Within ML-r²SCANh, Ba1 Cr1 O4 in C2/c is found to have a static dielectric constant κ of 9.4.
Ca2 O1 Sb2 Sr2 in I4/mmm was studied in ML-HSE06 hybrid DFT, where its high-frequency relative permittivity equals 7.28.
Mo7N in Amm2 was studied in ML-r2SCAN meta-GGA, where its room-temperature resistivity equals 24.4 uOhm cm.
Within ML-r2SCAN meta-GGA, Cs1 Hf1 O6 Rb1 W1 in Pna2$_1$ is found to have an estimated energy gap of 3.32 eV.
Within ML-r2SCAN meta-GGA, Bi1 Cu1 Er1 Pt4 Ti1 in Cm is found to have a heat of formation of -0.78 eV atom⁻¹.
Within ML-r2SCAN meta-GGA, In6 S4 Te15 Zn4 in Pmmm is found to have a modulus of rigidity (G) of 15.7 GPa.
a β-(Al$_{0.75}$In$_{0.25}$)$_2$O$_3$/β-(Al$_{0.25}$Ga$_{0.75}$)$_2$O$_3$ heterostructure, (010) orientation, at the in-plane lattice constant of β-In$_{0.25}$Ga$_{1.75}$O$_3$ was studied in an ML model of a dielectric-dependent hybrid with spin–orbit coupling (remark: this method failed a lab check), where its ΔE$_v$ (first layer relative to the second layer) equals -0.33 eV.
Mo1 P2(010) in C2/m was studied in ML-RPBE, where its N adsorption energy (RPBE) equals 0.28 eV.